# Learned estimates of DFT results for materials that may not exist

crystal, space group, case, functional, remark, result
tetragonal AgCuCdSiTe4, I-4, P at the Te position, ML-DFT-HSE06, further charges may be stable, acceptor level (0/-) above Ev 0.12 eV
monoclinic Co3Mg5Ge, C2/m, -, ML-DFT-r2SCAN, -, electron-phonon resistivity at 300 K 55 μΩ·cm
junction between β-Al0.5In0.25Ga1.25O3 and β-(Al0.75In0.25)2O3 grown on β-Ga2O3(001), -, -, an ML model of a dielectric-dependent hybrid with spin–orbit coupling, this method failed a lab check, electron barrier from β-Al0.5In0.25Ga1.25O3 into β-Al1.5In0.5O3 0.60 eV
trigonal BaMnTeS6, P312, -, ML-r2SCAN+U and HSE06, -, static dielectric constant κ 14.5